Properties predicted by machine learning for materials that may not exist (not simulated directly).

* SrZrNi10 [Pmmm], (101) surface: ML-PBEsol surface energy 2.00 J/m²
* Al5Ga10As5S9O6 [P3], carriers: holes: ML-HSE06 with spin-orbit coupling where it matters, averaged at 300 K, over all directions mean hole mass in HSE06 0.86 mₑ
* Hf2N2Te [P63/mmc, #194], As at the Te position (As_{Te}): ML-r2SCAN with HSE06 band edges (remark: further charges may be stable) transition level above valence band (0/-1) 0.16 eV
* YZnPO [Pbca, #61], N at the O position (N_{O}): ML-HSE06 (remark: further charges may be stable) transition level above valence band (0/-1) 0.00 eV
* GaAs/Zn0.75Mg0.25S0.5Se0.5 on ZnSe(001): ML-HSE06 + SOC (remark: this method failed a lab check) hole barrier from the first layer into the second 1.38 eV
* gallium arsenide (110) with a Ti2Cu3 overlayer: ML-r2SCAN with HSE06 band edges (remark: this method failed a lab check) electron barrier 0.46 eV
* a-SiO2/a-HfO2 (oxide layer: 50% Ce + 50% Ga): ML-r²SCAN (remark: a learned potential made the glass; this method failed a lab check; the HfO2 is largely crystalline) threshold shift -0.279 V
* Ti6V2Zn4Ni3Rh9 [C2/m, #12]: ML-r²SCAN resistivity at 300 K 55 μΩ cm
* CdInPSe [R3m], indium-site terbium, optimal growth conditions for forming the defect: ML-r2SCAN+rVV10 with HSE06 band edges (remark: further charges may be stable) formation energy with Fermi level in mid gap 1.59 eV
* Li5AgTa2Te8 [P-42m, #111], (201) surface, from the bulk band edges: ML-r2SCAN+rVV10 ionization potential 5.06 eV
* amorphous Al66B19Hf15 oxide: ML-r2SCAN+rVV10 (remark: a learned potential made the glass) formation energy -3.18 eV/atom
* Ti8N5 [C2/m, #12], (201) surface: ML-r²SCAN surface energy 2.33 J/m²
* ZrO2 [P21/c, #14], Ti at the Zr position (Ti_{Zr}): ML-PBE0 (remark: further charges may be stable) transition level above valence band (+1/0) 0.64 eV
* Mg2HgZnSe4 [I-42m]: ML-r2SCAN+rVV10 (remark: without LO-TO splitting) highest zone-center phonon frequency 295 cm⁻¹
* TaCO4 [Immm], interstitial O: ML-DD-RSH-CAM (remark: further charges may be stable) transition level above valence band (+1/0) 2.47 eV
* Ru3O3F8 [C2/c, #15], (110) surface: ML-r²SCAN ionization potential 7.61 eV
* Cd3Ti gate on silica: ML-r²SCAN (remark: a learned potential made the glass; this method failed a lab check) effective work function 3.72 eV
* P12H8FeN2 [P21/m, #11]: ML-r2SCAN+rVV10 hole mass 8.2 m_e
* ScFeCoSi2 [I-4m2, #119], (001) surface: ML-RPBE adsorption energy of N by RPBE -1.12 eV
* amorphous Si56B26P18 oxide: ML-r2SCAN+rVV10 (remark: a learned potential made the glass) density 2.19 g/cm³
* ZnS [F-43m, #216], Al at the Zn position (Al_{Zn}): ML-HSE06 (remark: further charges may be stable) transition level above valence band (+1/0) 3.39 eV
* zirconium nitride chloride monolayer contacted by titanium ditelluride: ML-r2SCAN+rVV10 unrelaxed work of separation 0.22 J/m²
* Sc4PtAg3 [P4/mmm, #123]: ML-r²SCAN bulk modulus 101 GPa
* Li7Ag32NiF40 [Immm, #71]: ML-G0W0 with spin-orbit coupling predicted band gap 1.30 eV